ML-r²SCAN with hybrid band edges predicts that the Si/a-Si₀.₈Ti₀.₂O₂ interface (remark: a learned potential made the glass; this method failed a lab check) has an electron tunneling barrier of 1.71 eV.

ML-r²SCAN with hybrid band edges predicts that the Ge/a-Zr₀.₇Sc₀.₃O₁.₈₅ interface (remark: a learned potential made the glass; this method failed a lab check) has an electron tunneling barrier of 2.28 eV.